Estimated by a model fitted to DFT

## monoclinic ZrO2 in P21/c, complex of a F_O substitution and indium substituting for zirconium
ML-predicted HSE06 results
remark: shallow levels aren't counted
thermodynamic +1/0 level above the valence band: 0.34 eV